Machine-learning estimates, not calculations

1. RbNdS2(10-14) on RbDyO2(10-14): ML-predicted r2SCAN+rVV10 ideal work of separation (W_sep) 0.7 J m⁻²
2. Ho(10-11) on NbP(101): ML-predicted r2SCAN+rVV10 ideal work of separation (W_sep) 4 J m⁻²
3. YIr2(111) on Sc2Si2O7(110): ML-predicted r2SCAN+rVV10 (remark: this method failed a lab check: work of separation) ideal work of separation (W_sep) 1.6 J m⁻²
4. TaP(103) on MoP2(010): ML-predicted r2SCAN+rVV10 ideal work of separation (W_sep) 1.7 J m⁻²
5. Fm-3m Ac(100) on C2/m CuAl(001): ML-predicted r2SCAN+rVV10 ideal work of separation (W_sep) 2.7 J m⁻²
6. 6H SiC(0001)A on R-3m Ba3Nb2O8(0001): ML-predicted r2SCAN+rVV10 ideal work of separation (W_sep) 2.3 J m⁻²
7. Be(0001) on YScO3(001): ML-predicted r2SCAN+rVV10 (remark: this method failed a lab check: work of separation) ideal work of separation (W_sep) 1.7 J m⁻²
8. ZrRu(110) on MgB2(10-10): ML-predicted r2SCAN+rVV10 ideal work of separation (W_sep) 4.6 J m⁻²
9. P4/mmm TiAlN2(001) [rock salt (100)] on I-42d AgInTe2(001): ML-predicted r2SCAN+rVV10 (remark: this method failed a lab check: work of separation) ideal work of separation (W_sep) 1.3 J m⁻²
10. ZrRu(110) on ScRh3(100): ML-predicted r2SCAN+rVV10 ideal work of separation (W_sep) 4.7 J m⁻²
11. Cmcm VB(010) on Pnnm RuAs2(101): ML-predicted r2SCAN+rVV10 (remark: this method failed a lab check: work of separation) ideal work of separation (W_sep) 3.9 J m⁻²
12. Fd-3m LiZn(111) on P4/mmm CuAu(001): ML-predicted r2SCAN+rVV10 ideal work of separation (W_sep) 2.7 J m⁻²
13. Ni3Se2(11-20) on MgCN2(01-12): ML-predicted r2SCAN+rVV10 (remark: this method failed a lab check: work of separation) ideal work of separation (W_sep) 0.9 J m⁻²
14. RbGeI3(100) on Sr2Ta2O7(010): ML-predicted r2SCAN+rVV10 ideal work of separation (W_sep) 0.4 J m⁻²
15. K(111) on SrIn2O4(100): ML-predicted r2SCAN+rVV10 (remark: this method failed a lab check: work of separation) ideal work of separation (W_sep) 1.6 J m⁻²
16. VIr3(100) on Ta2C(0001): ML-predicted r2SCAN+rVV10 ideal work of separation (W_sep) 6.9 J m⁻²
17. Pm-3m ScPt(110) on C2/m TaTe2(20-1): ML-predicted r2SCAN+rVV10 ideal work of separation (W_sep) 1.4 J m⁻²
18. I4/mmm Pa(110) on Cmc21 Sr2Nb2O7(010): ML-predicted r2SCAN+rVV10 (remark: this method failed a lab check: work of separation) ideal work of separation (W_sep) 2.4 J m⁻²
19. RuB2(100) on Co2MnSi(211): ML-predicted r2SCAN+rVV10 ideal work of separation (W_sep) 4.1 J m⁻²
20. CaAg(010) on Ir(110): ML-predicted r2SCAN+rVV10 ideal work of separation (W_sep) 3 J m⁻²
21. P4/mmm MnPt(001) on P-4m2 InGaP2(001) [zincblende (100)]: ML-predicted r2SCAN+rVV10 (remark: this method failed a lab check: work of separation) ideal work of separation (W_sep) 2.6 J m⁻²
22. V2AlC(0001) on CaAg(111): ML-predicted r2SCAN+rVV10 ideal work of separation (W_sep) 2.5 J m⁻²
23. Cu2SnTe3(101) on Sn(101): ML-predicted r2SCAN+rVV10 ideal work of separation (W_sep) 0.7 J m⁻²
24. Fm-3m PbS(111) on R-3m RbDyS2(0001): ML-predicted r2SCAN+rVV10 ideal work of separation (W_sep) 0.8 J m⁻²